Machine-learning estimates, not calculations

At the ML-predicted r2SCAN+rVV10 level, body-centered tetragonal In (101) on B2 VTc (110) shows a work of separation of 2.98 J/m².